amorphous Mo45Si28Pt27 at 2.801 g/cm³ was studied in ML-r²SCAN+rVV10 (remark: a learned potential made the glass), where its avg. bond length equals 2.322 Å.
Within ML-r2SCAN, TlRh3O6 (Cmcm) is found to have an ε2 at 5 eV excluding the intraband (Drude) term of 6.01.